Estimated by a model fitted to DFT

compound; system; functional; migration barrier [eV]
rock-salt MgO; Nb_Mg–V_Mg pair in charge state -1; estimated r2SCAN; 3.16